Surrogate-model predictions for real and hypothetical materials (not calculations):

ML-HSE06 with spin–orbit coupling run on Hg0.1875Cd0.0625Mg0.75S0.875Se0.125/Al0.6875Ga0.3125As0.5P0.5 on GaAs(110) (remark: this method failed a lab check) finished: conduction band offset (second layer relative to the first layer) = 0.44 eV